Q: What does ML-r²SCAN+rVV10 give for NiAs-type RhTe(10-11) on D03-ordered Fe3Al(110) (remark: this method failed a lab check)?
A: The work of interfacial separation is 2.64 J m-2.

Task: estimate the ML-r2SCAN result for a (101)-oriented surface of GdCoGe (gadolinium cobalt germanide) (Pnma).
Answer: vacuum work function 2.82 eV

Q: What does ML-r2SCAN give for a (001)-oriented surface of BaLaPd2N4 (barium lanthanum palladium nitride) (P4/mmm)?
A: The surface energy is 0.81 J m-2.

Task: estimate the ML-r²SCAN+rVV10 result for GaSnO2 (R-3m).
Answer: shear modulus G 68 GPa